Neural-network predictions for possibly hypothetical materials (not simulated directly):

| Compound | Space group | Functional | Abbe's number |
|---|---|---|---|
| HgCd5I12 | C2/m | ML-r²SCAN+U+rVV10 shifted to the HSE06 gap | 11.8 |
| K2TaSbO6 | P3_1 | ML-r²SCAN shifted to the HSE06 gap | 38.2 |